Estimated by a model fitted to DFT

With estimated r2SCAN+rVV10, we obtain for CuAu(101) on MgF2(100) (rutile structure) (remark: this method failed a lab check: a work of adhesion's change between two substrates) a work of separation of 0.4 J/m².
With estimated r2SCAN+rVV10, we obtain for Dy (0001)/cubic ZrO₂ (110) (remark: this method failed a lab check: work of separation) a work of separation of 2.1 J/m².
With estimated r2SCAN+rVV10, we obtain for ZrS (001)/Ru₂Si (010) a work of separation of 2 J/m².
With estimated r2SCAN+rVV10, we obtain for BeS (100)/ScNbO₄ (110) a work of separation of 1.4 J/m².
Calculations on Ti₂GaN (0001)/Nb₅Ge₃ (110) with estimated r2SCAN+rVV10 yield a work of separation of 4.8 J/m².
Calculations on TiRu (110)/RuO₂ (110) with estimated r2SCAN+rVV10 yield a work of separation of 4.7 J/m².
Calculations on Ca-ended orthorhombic perovskite-type CaTiO₃ (010) covered by Be (0001) with estimated r2SCAN+rVV10 (remark: this method failed a lab check: a work of adhesion's change between two substrates) yield a work of separation of 1.1 J/m².
With estimated r2SCAN+rVV10, we obtain for Ag₃Sn (100)/CuAl (001) a work of separation of 2 J/m².
With estimated r2SCAN+rVV10, we obtain for TiIr₃ (100)/HfSe₃ (001) (remark: this method failed a lab check: work of separation) a work of separation of 2.2 J/m².
With estimated r2SCAN+rVV10, we obtain for ScTe (101̄3)/Pt₃Te₄ (0001) a work of separation of 1.3 J/m².
With estimated r2SCAN+rVV10, we obtain for P63/mmc C(0001) on Fm-3m VH2(111) a work of separation of 0.4 J/m².
Calculations on Sr₃SnO (100)/ZrB₁₂ (100) with estimated r2SCAN+rVV10 yield a work of separation of 2.4 J/m².
With estimated r2SCAN+rVV10, we obtain for K2NiF4-type Sr₂TiO₄ (001) covered by Pd (111) (remark: this method failed a lab check: a work of adhesion's change between two substrates) a work of separation of 1.1 J/m².
With estimated r2SCAN+rVV10, we obtain for W₂C (111)/AlGaN₂ (010) [wurtzite (10-10)] (remark: this method failed a lab check: work of separation) a work of separation of 3 J/m².
Calculations on ScSi (111)/Hf₂Ge (101) with estimated r2SCAN+rVV10 yield a work of separation of 3.2 J/m².
With estimated r2SCAN+rVV10, we obtain for SrBi₂O₄ (100)/cubic C (110) a work of separation of 0.6 J/m².